Estimates, from a fitted model

Columns: ML-estimated elastic modulus E [GPa]; ML-estimated Debye characteristic temperature [K]
Cr5Ge3: 170 444
K0.97Ba0.03: 2.52 87.8
GdTeHO5 (space group P21/c): 138 394
Sr2Yb8SiAg8S20: 66 234
TiTaMn: 181 336
Ta0.1V0.9C: 464 872
Au126Co13: 88 165
AlTmGe: 133 334
Fe3.7Ge0.3N0.95: 178 380
Sb2Se2.52Te0.48: 46.4 187
CoMnSr2N2: 109 335
CdB2C2: 235 619
Sc0.32Ta0.68B2: 566 774
Li2MnZn0.45O2.55: 141 571
Nd2Si2Sr: 86 275
Nb3Rh0.98Sb0.02: 249 391